YBe$_{12}$ (Fm$\bar{3}$m, No. 225), neutral Y vacancy (V$_{Y}$), yttrium chemical potential at its upper limit | ML-DFT-r2SCAN | formation energy: 4.65 eV
K$_{2}$LiAsO$_{4}$ (P2$_{1}$/c, No. 14) | ML-DFT-HSE06 | predicted band gap: 5.88 eV
cubic Au(110) deposited on rhombohedral Ba$_{3}$W$_{2}$O$_{9}$(01$\bar{1}$2) | ML-r²SCAN+rVV10 with HSE06 band edges (remark: this method failed a lab check) | electron barrier: 1.90 eV
NaBa$_{2}$TcN$_{4}$ (Pm$\bar{3}$m, No. 221) | ML-DFT-HSE06 | electronic permittivity: 5.25
Y3Mg3Cu2Ga (Ibam) | ML-DFT-PBEsol | formation energy: -0.25 eV/atom
Gd$_{5}$Bi$_{4}$Te (I4/m, No. 87), neutral Te vacancy (V$_{Te}$), tellurium chemical potential at its upper limit | ML-r²SCAN+rVV10 | formation energy: 4.59 eV
Na3AgO2 (P42/mnm), at 300 K | ML-DFT-r2SCAN | isotopically pure lattice thermal conductivity: 3.3 W/(m K)
Li5MgSbSe2 (Imm2) | ML-r²SCAN+rVV10 | hole mass: 0.57 m_e
Ti$_{2}$W$_{6}$N$_{3}$ (C2/m, No. 12), (010) face | ML-RPBE | adsorption energy of OH by RPBE: -1.36 eV
Sc4AuGaC2 (Imm2) | ML-DFT-r2SCAN | shear modulus: 62 GPa
Sr$_{11}$Ta$_{6}$TiO$_{29}$ (P1, No. 1), neutral Ta vacancy (V$_{Ta}$), tantalum chemical potential at its upper limit | ML-DFT-r2SCAN | formation energy: 14.68 eV
Ni(111)/single-layer Bi$_{2}$Te$_{3}$ contact | ML-r²SCAN+rVV10 with HSE06 band edges (remark: this method failed a lab check) | electron barrier: -0.73 eV